Estimates, from a fitted model

For each compound: ML-estimated highest phonon frequency [cm^-1]; ML-estimated bulk modulus [GPa]; ML-estimated formation enthalpy [eV/atom]; ML-estimated average volume per atom [Å³]
Mg2As1.25P0.75O7 | 1174 109 -2.46 11.35
Li2PdN2 | 777 87 -0.33 9.98
Ba2GaH7 | 1653 29.4 -0.44 14.65
La0.26Ca0.74MnO3 | 701 181 -2.69 10.82
LiNO2 | 1378 25.7 -1.00 11.09
BaEu2O4 | 520 110 -3.32 16.28
C3I5 | 1062 10.5 0.45 31.6
Mn3Ni2O8 | 694 173 -1.73 9.83
LiN | 1274 47.1 -0.33 9.28
Te1.19As2S1.81 | 328 20.2 -0.12 25.6
Er2S7Si2 | 585 54 -1.51 22.4
Cs2KMnSi6N6 | 1065 68 -0.75 17.36
Sr(HO)2 | 3942 31.8 -2.01 11.96
LaBiW2O9 | 928 89 -2.40 14.16
LiNb4VO13 | 972 118 -2.74 12.16
AlW4Te8 | 314 58 -0.25 25.5
Mn7GeO12 (I41/acd) | 715 173 -2.04 10.37
Hf(Bi3O5)4 | 678 65 -1.48 16.09
SbI2Cl7 | 384 9.3 -0.54 31.3
Al2In6NiO13 | 746 188 -2.17 11.57
Ca3AlP3 | 409 57 -1.23 23.2
Cs2CaC2 (P-3m1) | 1324 18.0 -0.06 32.5
Na1.99Mn3Pd1.01O8 | 674 83 -1.76 11.58
CrH6C6O2Br4 (P212121) | 3123 9.7 -0.38 15.61